Estimates for ideal, clean interfaces

With estimated r2SCAN+rVV10, we obtain for Al(100) on top of NdSb(100) a work of separation of 1.2 J/m2. With estimated r2SCAN+rVV10, we obtain for Au(001) in contact with Si₂N₂O(110) (sinoite structure) (remark: this method failed its lab check) a work of separation of 1.28 J/m2.